Machine-learning estimates.

With ML-r2SCAN, we obtain for tetragonal La2Au3Al4Ge in P4mm a reflectance (633 nm) of 51.1 %. Calculations on tetragonal CaLi4B4 in P42/n with ML-r2SCAN yield a reflectance (633 nm) of 49.6 %. Calculations on PrMgPt2Ga in I-4m2 with ML-r2SCAN yield a reflectance (633 nm) of 60.5 %. Calculations on hexagonal SrIr4Pt2 in P-6m2 with ML-r2SCAN yield a reflectance (633 nm) of 66.5 %.